ML estimates

Within ML-HSE, CsAlTe2 (space group P-421c) is found to have an electronic permittivity of 5.13. Within ML-HSE, CaVHfO5 (space group C2/c) is found to have an electronic permittivity of 3.88. Within ML-r²SCAN, Er2Sn2O7 (erbium stannate) (space group Fd-3m) is found to have an electronic permittivity of 4.02. Within ML-r²SCAN, TeH14C18 (space group P21) is found to have an electronic permittivity by r2SCAN of 3.45. Within ML-r²SCAN, CsLa(SeO4)2 (space group P-3) is found to have an electronic permittivity by r2SCAN of 2.59. Within ML-HSE, Mg2VN3 (space group Cmc21) is found to have an electronic permittivity of 5.40. Ta2BeBiBO9 (space group P4nc) was studied in ML-HSE, where its electronic permittivity equals 4.60. Within ML-r2SCAN and r2SCAN+rVV10, LiAg3Ge2Te4S2 (space group Imma) is found to have an electronic permittivity of 10.7. RbBi3F10 (space group P2221) was studied in ML-HSE, where its electronic permittivity equals 2.83. Within ML-r²SCAN, AgVF6 (space group P-31c) is found to have an electronic permittivity of 4.18. Within ML-HSE, Sc2Te5PbO15 (space group P-1) is found to have an electronic permittivity of 4.17. Sr4In4SnPbS14 (space group Cm) was studied in ML-HSE, where its electronic permittivity equals 5.62. Within ML-r²SCAN, Rb8Pu2USb2S12 (space group Cm) is found to have an electronic permittivity by r2SCAN of 5.06. AgAl3P2Te2 (space group P-4m2) was studied in ML-r2SCAN and r2SCAN+rVV10, where its electronic permittivity equals 7.78. Ni8PtGa18S36 (space group C2/m) was studied in ML-r²SCAN, where its electronic permittivity by r2SCAN equals 7.20. Within ML-r²SCAN, Ba2Na3SrLi3Ge3S12 (space group P-1) is found to have an electronic permittivity by r2SCAN of 4.29. Rb3Fe(PO4)2 (space group C2/m) was studied in ML-r2SCAN+U and HSE06, where its electronic permittivity equals 2.84. InAlTeO6 (space group P312) was studied in ML-HSE, where its electronic permittivity equals 3.57. Sn3WO6 (space group R3) was studied in ML-r2SCAN+U and HSE06, where its electronic permittivity equals 5.62. (NH4)2TiF6 (ammonium hexafluorotitanate) (space group P-3m1) was studied in ML-r²SCAN, where its electronic permittivity equals 2.25. MnMoPb2O5 (space group I4122) was studied in ML-HSE06, on the structure from r2SCAN+U, where its electronic permittivity in HSE06 equals 6.05. Within ML-r²SCAN, K3AsSe3 (space group P213) is found to have an electronic permittivity by r2SCAN of 3.95. Within ML-r²SCAN, olivine-type LiScGeO4 is found to have an electronic permittivity of 3.43. CsRb3Tl4O4 (space group R-3m) was studied in ML-HSE, where its electronic permittivity equals 4.78. NiHfTeO6 (space group P-31c) was studied in ML-HSE06, on the structure from r2SCAN+U, where its electronic permittivity in HSE06 equals 3.94. LaTiVO6 (space group P4mm) was studied in ML-r²SCAN, where its electronic permittivity by r2SCAN equals 5.74. ordered Ba1.6Ca1.4Sb1.4As0.6 (space group P-1) was studied in ML-r2SCAN and r2SCAN+rVV10, where its electronic permittivity equals 8.3. Within ML-r²SCAN, ordered SnSe1.5S0.5 (space group C2) is found to have an electronic permittivity by r2SCAN of 6.87. VCu10Si3S2O23 (space group P4/mbm) was studied in ML-r2SCAN and HSE06, where its electronic permittivity equals 3.67. Cs2Zn3S4 (space group Ibam) was studied in ML-r2SCAN and r2SCAN+rVV10, where its electronic permittivity equals 4.33. Within ML-HSE, Ba4OS3 (space group Pmm2) is found to have an electronic permittivity of 4.19. Within ML-r²SCAN, Ca2LaTaO6 (space group C2/m) is found to have an electronic permittivity of 4.11.